Machine-learning estimates, not calculations

- cubic Si(111) with an orthorhombic Zr3AlN(001) overlayer: surrogate r2SCAN+rVV10 (remark: this method failed a lab check: work of separation) ideal work of separation 2.98 J/m^2
- Mg(0001)/scheelite-type HfGeO4(001) interface: surrogate r2SCAN+rVV10 (remark: this method failed a lab check: a work of adhesion's change between two substrates) ideal work of separation 1.34 J/m^2
- cubic RhSi(111) with a trigonal NiTe2(0001) overlayer: surrogate r2SCAN+rVV10 ideal work of separation 2.06 J/m^2
- Co(0001)/BaO-terminated cubic perovskite-type BaSnO3(001) interface: surrogate r2SCAN+rVV10 (remark: this method failed a lab check: a work of adhesion's change between two substrates) ideal work of separation 0.83 J/m^2
- hexagonal Pt2Si3(0001) with a hexagonal ZrTe(11-20) overlayer: surrogate r2SCAN+rVV10 ideal work of separation 1.96 J/m^2
- Mo(110)/delafossite-type PtCoO2(11−20) interface: surrogate r2SCAN+rVV10 (remark: this method has passed no lab check, and failed one on pairs that react) ideal work of separation 3.88 J/m^2
- cubic HfIr3(111) with a hexagonal MoC(11-20) overlayer: surrogate r2SCAN+rVV10 ideal work of separation 5.39 J/m^2
- Imma BaAg2(011) on Ibam V6Si5(110): surrogate r2SCAN+rVV10 ideal work of separation 1.72 J/m^2
- hexagonal Ta4AlC3(0001) with a tetragonal Sn(101) overlayer: surrogate r2SCAN+rVV10 ideal work of separation 3.07 J/m^2
- orthorhombic ZnAs(010) with a monoclinic Cu2SnS3(010) overlayer: surrogate r2SCAN+rVV10 ideal work of separation 0.97 J/m^2
- V(110)/TiSi-terminated Mn5Si3-type Ti5Si3(0001) interface: surrogate r2SCAN+rVV10 (remark: this method has passed no lab check, and failed one on pairs that react) ideal work of separation 4.47 J/m^2
- P63/mmc Re(10-10) on Pnma PbCl2(100): surrogate r2SCAN+rVV10 (remark: this method failed a lab check: work of separation) ideal work of separation 1.31 J/m^2